Estimated by a model fitted to DFT

formula, space group, case, theory, remark, result
c-BN, -, substitutional zinc on the boron sublattice beside substitutional selenium on the nitrogen sublattice, ML-HSE06, shallow levels aren't counted, +1/0 thermodynamic level below the CBM 5.15 eV
HfZrO4, Pc, "P at an O site beside an In atom occupying a Zr site, an ordered alloy", surrogate HSE06, -, binding energy (positive if they attract) (In_Zr(-1) + P_O(+5) → In_Zr–P_O(+4)) 1.58 eV
m-HfO2, -, complex of In in place of one Hf atom and a Mn_i interstitial, ML-predicted HSE06, shallow levels aren't counted, E(0/-1) − E_VBM 3.7 eV
hexagonal La2O3, -, S at a site normally held by O in the first coordination shell of an extra Na atom between lattice sites, ML-predicted HSE06, -, complex binding energy for total charge +5 -0.25 eV